Properties predicted by machine learning for known or invented materials.

Calculations on CsTlSb2S4O16 (Cm) with ML-r2SCAN+D4 yield a predicted E_gap of 4.67 eV.
With ML-r²SCAN, we obtain for Zr5BaAs6 (No. 62) a predicted E_gap of 0.00 eV.
Calculations on Al11ZnSi4Ni3N19 (No. 2) with ML-r2SCANh yield a predicted E_gap of 2.22 eV.
Calculations on C14H10FNOS (No. 2) with ML-r2SCAN+rVV10 yield a predicted E_gap of 2.73 eV.
With ML-r2SCAN+rVV10, we obtain for BiCuS2 (No. 1) a predicted E_gap of 0.56 eV.
With ML-r²SCAN, we obtain for Mg2Gd2O5 (No. 11) a predicted E_gap of 3.86 eV.
With ML-r²SCAN, we obtain for CePa2O7 (R-3m) a predicted E_gap of 1.90 eV.
With ML-r²SCAN, we obtain for La4Ca6Si15C10 (No. 113) a predicted E_gap of 0.00 eV.